{"compound": "zirconium-titanium-nickel-silicon glass (36 at.% Zr, 31 at.% Ti, 20 at.% Ni and 13 at.% Si)", "method": "ML-r2SCAN meta-GGA", "remark": "a learned potential made the glass; the modulus is about 15% above a fully relaxed glass's", "modulus of elasticity [GPa]": 102}
{"compound": "I41/a NbO2(100) on Pm-3m BaSnO3(110), fit 3", "method": "ML-r2SCAN+rVV10 with HSE06 band edges", "valence band offset (film relative to the substrate) [eV]": 2.4}
{"compound": "Lu2CdS4", "space_group": "Fd-3m", "method": "ML-r2SCAN and r2SCAN+rVV10", "static k value": 13}
{"compound": "CaCu₅Sb", "space_group": "R3̄", "method": "ML-r2SCAN meta-GGA", "E_f [eV atom⁻¹]": -0.2}
{"compound": "NbCoRhIr", "space_group": "Pmmm", "method": "ML-r2SCAN meta-GGA", "electron-phonon resistivity at 300 K [μΩ cm]": 13}
{"compound": "TiSi", "space_group": "F-43m", "method": "ML-HSE06+D3", "optical permittivity ε_opt": 19}
{"compound": "EuTiIn2PN", "space_group": "P-4m2", "method": "ML-r2SCAN meta-GGA", "estimated band-gap energy [eV]": 0.0}
{"compound": "KNi₂Ce₅", "space_group": "Immm", "method": "ML-r2SCAN meta-GGA", "E_f [eV atom⁻¹]": 0.0}
{"compound": "BaSr₂IF₅", "space_group": "P4/nmm", "method": "ML-r2SCAN meta-GGA", "remark": "without LO-TO splitting", "highest Γ-point phonon frequency [cm-1]": 379}
{"compound": "La₂₉.₃Si₁₀.₈O₄₈.₅N₁₁.₄ glass", "method": "ML-HSE06 hybrid DFT", "remark": "a learned potential made the glass", "estimated gap with tail states [eV]": 4.0}
{"compound": "CuMg₄O₅", "space_group": "Fm3̄m", "method": "ML-r2SCAN+U", "E_f [eV atom⁻¹]": -2.6}
{"compound": "W2Mn21B6", "space_group": "Pbam", "method": "ML-r2SCAN meta-GGA", "plasma energy [eV]": 1.2}
{"compound": "Cu₃Pt₅ (011) surface", "space_group": "Ibam", "method": "ML-r2SCAN meta-GGA", "electron work function [eV]": 5.2}
{"compound": "amorphous Zn68W24Si8 oxide", "method": "ML-r2SCAN+rVV10", "remark": "a learned potential made the glass", "density ρ [g/cm3]": 5.7}
{"compound": "Li₃SbS₄", "space_group": "Pmn2₁", "system": "Li vacancy (VLi)", "method": "an ML model of the study of a defect (r2SCAN, against HSE06's band edges)", "remark": "further charges may be stable", "E_form (mid-gap Fermi level, growth conditions favoring the defect) [eV]": 0.9}
{"compound": "Sr₆Tb₂B₄O₁₅ (104̄) surface", "space_group": "P2₁/c", "system": "from the bulk band edges", "method": "ML-HSE06 hybrid DFT", "remark": "4f levels left out", "ionisation energy [eV]": 6.1}
{"compound": "amorphous Y48Al33Hf19 oxynitride with 44% N", "method": "ML-r2SCAN meta-GGA", "remark": "a learned potential made the glass", "total dielectric constant (electronic + ionic)": 18}
{"compound": "InGeF₇ (101̄) surface", "space_group": "P2₁", "system": "from the bulk band edges", "method": "ML-HSE06 hybrid DFT", "ionisation energy [eV]": 12.0}
{"compound": "Ba₇Ti₃V₂Se₁₆S₃", "space_group": "R3̄m", "method": "ML-DFT (PBEsol)", "electron-phonon resistivity at 300 K [μΩ cm]": 115}
{"compound": "Zn-Ge-Ti-O glass (cation ratio Zn:Ge:Ti = 47:29:24)", "method": "ML-r2SCAN with HSE06's shift", "remark": "a learned potential made the glass; this method failed a lab check", "estimated Tauc optical gap [eV]": 4.1}
{"compound": "ZrRu contact on ZnS(110)", "method": "ML-r2SCAN meta-GGA", "areal energy density of the interface [J m-2]": 0.4}
{"compound": "stack of two NbOBr₂ monolayers", "method": "ML-r2SCAN+rVV10", "remark": "this method failed a lab check", "W_sep [J m-2]": 0.23}
{"compound": "Tl2AgIn3F12", "space_group": "R-3m", "system": "Sn on Tl's site, in the growth that favours it most", "method": "ML-r2SCAN with HSE06 band edges", "remark": "further charges may be stable", "formation energy (E_F = E_g/2) [eV]": 1.3}
{"compound": "O dissolved in Cu at 650 K", "method": "ML-r2SCAN meta-GGA", "grain-boundary segregation free energy ΔG_seg [eV]": -0.8}
{"compound": "MgHf₃O₄", "space_group": "R3̄m", "method": "ML-r2SCAN meta-GGA", "E_f [eV atom⁻¹]": -2.7}
{"compound": "LaScO₃/PbSnO₃ heterojunction on LaScO₃(001)", "method": "an ML model of a dielectric-dependent hybrid with spin–orbit coupling", "remark": "this method failed a lab check", "conduction band offset (second layer relative to the first layer) [eV]": -2.6}
{"compound": "ordered Mg₀.₅Zn₀.₅", "space_group": "Pnma", "method": "ML-r2SCAN meta-GGA", "estimated band-gap energy [eV]": 0.0}
{"compound": "Hf4ZnIn2", "space_group": "Cmmm", "method": "ML-r2SCAN meta-GGA", "bulk modulus B [GPa]": 107}
{"compound": "P4/mmm FePt(100) on Cmce BaB2Se6(001)", "method": "ML-r2SCAN+rVV10 with HSE06 band edges", "remark": "this method failed a lab check", "φ_Bn [eV]": 1.5}
{"compound": "Sr₁₉In₈N₇", "space_group": "Fm3̄m", "method": "ML-r2SCAN+rVV10", "plasma energy [eV]": 1.4}
{"compound": "amorphous Si71Ge18Co11 oxide", "method": "ML-r2SCAN+rVV10", "remark": "a learned potential made the glass", "density ρ [g/cm3]": 2.7}
{"compound": "ZrCoSi", "space_group": "P4/nmm", "method": "ML-r2SCAN+rVV10", "plasma energy [eV]": 3.0}